Predictions of a model fitted to DFT for materials that may not exist (not calculations):

ML-RPBE run on MnCoAl₂(116) surface (I4/mmm, no. 139) finished: CH₃ adsorption energy (RPBE) = 0.65 eV
ML-r²SCAN run on Au in Al at 500 K finished: free energy of grain boundary segregation = -0.45 eV